Rough figures, taken from calculations and perturbed at random

approximate HSE06 gives the F_O-H_i pair in hafnon (HfSiO4) (remark: the host may rearrange around F_O–H_i(-2); the host may rearrange around F_O(-1)) a pair binding energy at total charge -2 of -0.27 eV.